Estimates, from a fitted model

# ML-estimated forbidden gap [electronvolts]; ML-estimated CTE [10⁻⁶ K⁻¹]; ML-estimated incompressibility [GPa]; ML-estimated ΔH_f [eV/atom]; ML-estimated shear modulus [GPa]
Sm0.05Sr1.714H2.529I | 3.08 22 29 -1.0 20.4
Rb2MgCl4 | 7.47 32 23 -2.3 11.0
Sr2Ni0.15Zn0.85TeO6 | 4.10 12 140 -2.3 50.0
K2Al3CoSe6 | 1.97 18 26 -1.2 12.7
SrOF | 4.79 19 80 -3.3 39.3
GeH2IrCO3F3 | 3.81 20 20 -1.5 10.5
Hg3AsSe4Cl (P63mc, No. 186) | 2.15 21 30 -0.31 13.4
Rb3In0.73Sb1.27Br9 | 2.41 33 14 -1.3 7.1
LiErS2 | 3.59 16 53 -2.1 33.5
Al0.93Ga0.07As0.556Sb0.444 | 1.60 4.6 66 -0.42 36.5
Tl0.05Ag0.95BiTe2 | 0.22 22 46 -0.19 17.8
Hg5SeS4 | 0.89 7.9 56 -0.23 15.4
ErAlO3 | 7.85 8 210 -3.8 123
K2CdGeSe3S | 2.66 26 24 -1.0 12.9
Ba3Mo2As4O19 | 3.39 12 55 -2.2 27.6
BaZr0.73Ti0.27O3 | 3.61 9 150 -3.6 99
Sr9In3As2I3O17 | 3.34 14 73 -2.5 35.0
Fe2S2.7O0.3 (R-3) | 0.53 15 67 -0.59 32.2
SrLiAsSe4 (Ama2, No. 40) | 1.85 19 28 -1.0 13.5
TiF3.8H0.2 | 4.45 20 15 -3.4 18.8
Cr0.2Co0.8NbO4 | 2.07 7.9 160 -2.3 61
Cs3PS0.9Te0.1Se3 | 2.56 32 14 -1.1 6.2
Zn2.94Cd0.06As2 | 0.98 14 65 -0.25 29.0
Cs2AgBi0.56Sb0.44Br6 (Fm-3m, No. 225) | 2.13 26 23 -1.2 8.9
Cd3Bi2(SCl4)2 | 3.14 22 30 -1.0 12.7
Te0.9Se0.1 | 0.47 26 20 -0.03 15.5
Al0.48Y0.16In0.13Ga0.23N | 3.56 5.2 160 -1.2 83
PBi(SO4)2 | 3.99 15 36 -1.6 24.1
BaBrCl (barium bromide chloride) | 6.85 29 32 -2.8 14.7
Ba3MgSe4 | 3.02 16 41 -2.1 22.5
Tl4V6Ni7O24 | 1.99 12 73 -1.8 41.4
Tl9InTe6 (I4/m, No. 87) | 0.48 22 24 -0.31 13.0